Estimates for ideal, clean interfaces

Task: estimate the ML-r²SCAN+rVV10 result for D019 Ti3Al(10-10)/cubic LaTe(100).
Answer: work of separation 2.15 J/m²

Q: What does ML-r²SCAN+rVV10 give for cubic TaN(100)/hexagonal LiO(10-12) (remark: this method failed a lab check: work of separation)?
A: The work of separation is 6.72 J/m².

Task: estimate the ML-r²SCAN+rVV10 result for cubic NiAl(110)/CaCu5-type ThIr5(11-21).
Answer: work of separation 4.04 J/m²

Task: estimate the ML-r²SCAN+rVV10 result for Al(001) on corundum-type In2O3(0001) (remark: this method failed a lab check: a work of adhesion's change between two substrates).
Answer: work of separation 2.4 J/m²

Task: estimate the ML-r²SCAN+rVV10 result for cubic ZnS(110)/tetragonal Sr3Ti2O7(001).
Answer: work of separation 0.46 J/m²

Q: What does ML-r²SCAN+rVV10 give for monoclinic Ni3Sn4(20-1)/hexagonal TiSe(10-10)?
A: The work of separation is 1.58 J/m².

Task: estimate the ML-r²SCAN+rVV10 result for pyrite-type PdAs2(111)/hexagonal NdGa2(0001).
Answer: work of separation 3.3 J/m²

Task: estimate the ML-r²SCAN+rVV10 result for Li(110) on O-terminated PtCoO2(01−11) (remark: this method has passed no lab check, and failed one on pairs that react).
Answer: work of separation 3.47 J/m²

Task: estimate the ML-r²SCAN+rVV10 result for Ce(001) on HfC(110) (remark: this method has passed no lab check, and failed one on pairs that react).
Answer: work of separation 3.95 J/m²

Q: What does ML-r²SCAN+rVV10 give for Ibam Ti6Ge5(010) on F-43m AlAs(100) (remark: this method failed a lab check: work of separation)?
A: The work of separation is 1.77 J/m².

Q: What does ML-r²SCAN+rVV10 give for hexagonal AuSn(10-11)/tetragonal MnPd(110)?
A: The work of separation is 2.41 J/m².

Task: estimate the ML-r²SCAN+rVV10 result for C11b TaNi2(110)/cubic LaCd(110).
Answer: work of separation 2.92 J/m²

Q: What does ML-r²SCAN+rVV10 give for W5Si3-type V5Si3(100)/cubic CdTe(100) (remark: this method failed a lab check: work of separation)?
A: The work of separation is 2.17 J/m².

Q: What does ML-r²SCAN+rVV10 give for trigonal ZrS2(0001)/rhombohedral YI3(0001)?
A: The work of separation is 0.21 J/m².

Task: estimate the ML-r²SCAN+rVV10 result for trigonal NiTe2(0001)/cubic ZnAl2O4(111) (remark: this method failed a lab check: work of separation).
Answer: work of separation 0.95 J/m²

Task: estimate the ML-r²SCAN+rVV10 result for CsCl-type ErMg(100)/tetragonal WSi2(110).
Answer: work of separation 3.29 J/m²

Task: estimate the ML-r²SCAN+rVV10 result for body-centered cubic Ta(110)/rhombohedral PdCoO2(0001).
Answer: work of separation 6.08 J/m²

Q: What does ML-r²SCAN+rVV10 give for α-Co2Si(001)/body-centered cubic W(100)?
A: The work of separation is 5.26 J/m².

Q: What does ML-r²SCAN+rVV10 give for P6222 NbGe2(10-11) on Fddd RuAl2(101) (remark: this method failed a lab check: work of separation)?
A: The work of separation is 2.92 J/m².

Q: What does ML-r²SCAN+rVV10 give for cubic Y2Ti2O7(100)/wurtzite CuI(11-20)?
A: The work of separation is 0.64 J/m².

Task: estimate the ML-r²SCAN+rVV10 result for β-BaCu4S3(010)/orthorhombic FeP2(010).
Answer: work of separation 0.51 J/m²

Task: estimate the ML-r²SCAN+rVV10 result for L12 VRh3(100)/cubic MgAl2O4(100) (remark: this method failed a lab check: work of separation).
Answer: work of separation 2.31 J/m²

Task: estimate the ML-r²SCAN+rVV10 result for B2 TbZn(100)/orthorhombic CoAsS(010) (remark: this method failed a lab check: work of separation).
Answer: work of separation 3 J/m²

Task: estimate the ML-r²SCAN+rVV10 result for tetragonal Nb3Si(110)/hexagonal AgCoO2(0001) (remark: this method failed a lab check: work of separation).
Answer: work of separation 2.77 J/m²